Estimated by a model fitted to DFT

Task: estimate the ML-r2SCAN result for Cr migration by the interstitial mechanism in GeO2 in P42/mnm (rutile, charge +2).
Answer: migration barrier 1.2 eV

Q: What does ML-predicted HSE06 give for a Ca substitutional on Zn complexed with a K interstitial defect in monoclinic InGaZnO4 in P2/m (long-range-ordered alloy)?
A: The binding energy (positive if they attract) (Fermi level at the conduction band's bottom) is 0.09 eV.